Crystal, Space group, Theory, Result
(0001) rhombohedral Zr3Pr surface, R-3m, ML-RPBE, E_ads(O) from RPBE -2.78 eV
(11-20) rhombohedral Hf2ZnCaO6 surface, R-3, an ML model of the study of adsorption in HSE06+D4 (starting from r2SCAN's structures), HSE06-D4 Ead of F 0.38 eV